Estimated by a model fitted to DFT

crystal & functional & remark & W$_{sep}$ [J/m²] \\
\hline
R-3m Ti5Al2C3(0001) on Immm CsS(011) & surrogate r2SCAN+rVV10 & this method failed a lab check: work of separation & 2.33 \\
Ag$_{5}$SbS$_{4}$(010) with a tetragonal PbTiO$_{3}$(100) overlayer & surrogate r2SCAN+rVV10 & - & 0.62 \\
Cu$_{3}$Au(100) with a LaS(100) overlayer & surrogate r2SCAN+rVV10 & - & 1.76 \\
P63/mmc C(0001) on R-3m CuGaO2(01-12) & surrogate r2SCAN+rVV10 & this method failed a lab check: work of separation & 0.38 \\
R-3m BaTiF6(01-12) on Pca21 ZrO2(110) & surrogate r2SCAN+rVV10 & - & 1.5 \\
YZn(100) with a ZrIr$_{3}$(100) overlayer & surrogate r2SCAN+rVV10 & - & 4.76 \\
tetragonal BaTiO$_{3}$(100) with a BaPd(111) overlayer & surrogate r2SCAN+rVV10 & this method failed a lab check: work of separation & 1.58 \\
Al(100) with a Cr$_{2}$AlC(0001) overlayer & surrogate r2SCAN+rVV10 & - & 4.5 \\